Estimates, from a fitted model

Columns: ML-estimated a-axis length [Å]; ML-estimated shear modulus [GPa]; ML-estimated Debye temperature θ_D [K]; ML-estimated bulk modulus [GPa]
Pm-3m Nd3SnS0.018N0.882O0.05 4.974, 44, 256, 79
H4Al6Te3O24 (#167) 7.44, 80, 626, 120
K5Co2S5 (#107) 7.42, 11, 226, 24
P63 Tb3AlFeTe7 10.85, 22, 192, 44
RbNdF4 (#225) 6.72, 23, 280, 51
R-3 Co0.04Ni0.96PtF6 4.958, 30, 301, 43
P4/nmm SbSrS3PbF 5.017, 21, 217, 38
LuCr2Ru3 (#191) 5.006, 66, 312, 190
Gd9In5Ru4 (#139) 5.762, 32, 204, 67
P6/mmm Mg0.61Al0.39B2 3.079, 130, 985, 160
Zn0.94Be0.06Se (#216) 5.811, 30, 281, 67
KMnCuF6 (#227) 9.25, 19, 289, 43
P63/mmc Ta0.4Al0.6 5.192, 90, 402, 160
R-3c Sr6In5N 8.88, 21, 203, 35
P-3m1 EuMg2In2 4.668, 23, 221, 36
Cr3GeO (#113) 5.063, 66, 409, 140